# Surrogate-model predictions for materials that may not exist

According to ML-HSE06 hybrid DFT, Hf₃S₆Sc [P4/m, No. 83] has a predicted VBM–CBM gap of 0.0 eV.
At the ML-r2SCAN meta-GGA level, Ca₇Ir₈Sb₄Sr [C2/c, No. 15] shows a formation enthalpy of -0.7 eV atom⁻¹.